Estimates from a network trained on simulations for materials that may not exist.

| formula | space group | method | remark | ω_max(Γ) [1/cm] |
|---|---|---|---|---|
| ScCu2 | I4/mmm | ML-DFT (r2SCAN) | without LO-TO splitting | 262 |
| RbKCd2P2 | P-3m1 | ML-r²SCAN+rVV10 | without LO-TO splitting | 269 |
| TiP₄Ru₂O₁₄ | P3, trigonal | ML-r²SCANh | without LO-TO splitting | 1245 |
| Li₂Sr₆Cr₂ON₈ | P1̄, triclinic | ML-DFT (r2SCAN) | without LO-TO splitting | 878 |
| NaMgScO3 | C2/c | ML-DFT (r2SCAN) | without LO-TO splitting | 622 |
| MgRh2PbO6 | R3 | ML-DFT (r2SCAN) | without LO-TO splitting | 603 |
| CdCaTi₂Ge₂O₁₀ | P2₁/m, monoclinic | ML-DFT (r2SCAN) | without LO-TO splitting | 897 |
| Fe₂Sr | Cmcm, orthorhombic | ML-DFT (r2SCAN) | without LO-TO splitting | 269 |
| RhBeAs | P6̄2m, hexagonal | ML-DFT (r2SCAN) | without LO-TO splitting | 519 |
| KSi₈As₃ | P2₁/m, monoclinic | ML-HSEsol | without LO-TO splitting | 500 |
| La₂Hf₂Se₇ | P1, triclinic | ML-r²SCAN0 | without LO-TO splitting | 240 |
| KPb4LaSe6 | I41/amd | ML-r²SCAN+rVV10 | without LO-TO splitting | 159 |